Learned estimates of DFT results for known or invented materials (not first-principles results).

With ML-r²SCAN with HSE06's shift, we obtain for As50P11Te39 glass (remark: a learned potential made the glass; this method failed a lab check) an estimated Tauc gap energy E_T of 0.62 eV.
With ML-r²SCAN with HSE06 band edges, we obtain for a NbAu2/InGaP2(001) Schottky contact (remark: this method failed a lab check) an n-SBH of 0.85 eV.
With ML-r²SCAN+rVV10, we obtain for Cs2TeS3 (space group P21/c) an isotropic average of the lattice thermal conductivity tensor at 300 K without isotopic disorder (phonon Boltzmann equation, r2SCAN meta-GGA) of 0.38 W/mK.
With an ML model of a learned potential, we obtain for Al4Sb8Se39Te49 glass a mass per unit volume of 5.24 g/cm3.
With ML-r²SCAN+rVV10, we obtain for the SnSr2S4 (10-1) surface (space group P2_1/c) (from the bulk band edges) an ionisation energy of 5.42 eV.
Calculations on NbBa2 (space group P4/mmm) with ML-r²SCAN yield a shear modulus G of 8.4 GPa.
Calculations on Ti0.67Al0.33O1.835 glass with ML-r²SCAN+rVV10 (remark: a learned potential made the glass) yield a Young's modulus of elasticity of 137 GPa.
With ML-r²SCAN, we obtain for NaAsSiO5 (space group Pnna) an effective hole mass of 3.7 m0.
Calculations on the Rh3Ag6Fe9Ca2 (0001) surface (space group P-6) with ML-r²SCAN+rVV10 yield a WF of 3.71 eV.
Calculations on a Zr2Ni/InGaAs2(001) Schottky contact with ML-r²SCAN with HSE06 band edges (remark: this method failed a lab check) yield an n-SBH of -0.14 eV.
With ML-HSE, we obtain for MgTl2GeSe4 (space group I-42m) an estimated E_g of 1.17 eV.
With ML-r²SCAN+rVV10 with HSE06 band edges, we obtain for Im-3m Ta(100) on C2/m CuNbO3(110) (remark: this method failed a lab check) an n-SBH of 0.48 eV.